Estimates, from a fitted model

For each compound: ML-estimated direct band-gap energy [eV]; ML-estimated total thermal conductivity [W/(m K)]; ML-estimated incompressibility [GPa]; ML-estimated highest optical phonon frequency [meV]; ML-estimated enthalpy of formation [eV/atom]
Ga0.1Al0.9N 5.8, 28, 206, 98.3, -1.6
silver tetraiodocadmate (Ag₂CdI₄) 2.7, 0.33, 12.9, 17.5, -0.52
Ga3IrP3 1.7, 6.1, 113, 51.5, -0.60
Cs₂AgBiBr₄.₇I₁.₃ (Fm3̄m) 2.4, 0.31, 22.1, 21.5, -1.2
Sr4O3 1.2, 1.7, 53, 44.4, -2.5
vanadium iron oxide V₂FeO₆ 1.8, 3.8, 78, 112, -2.2